Machine-learning estimates, not calculations

polar orthorhombic HfO2, single Ca atom replacing Hf in the first coordination shell of F substituting for O / ML-HSE06 (remark: shallow levels aren't counted) / -1/-3 ionization level above the VBM 5.78 eV